Surrogate-model predictions

According to surrogate DFT-HSE06, O migration by the vacancy mechanism in SiC (P63mc) (4H, on Si's site, paired with a vacancy of Si, charge +2) has a migration barrier of 7.57 eV. According to ML-estimated DFT-HSE06, Sc on Hf's site next to Si on Hf's site in monoclinic HfO2 (P21/c) (remark: shallow levels aren't counted) has a transition level above valence band (0/-1) of 0.98 eV. According to surrogate DFT-HSE06, V_O–Coᵢ in tetragonal SnO (remark: shallow levels aren't counted) has a transition level above valence band (+2/+1) of 0.54 eV. According to ML-predicted DFT-HSE06, Al_Si–Li_Zr in zircon (ZrSiO₄) (remark: shallow levels aren't counted) has a transition level above valence band (-1/-2) of 1.39 eV.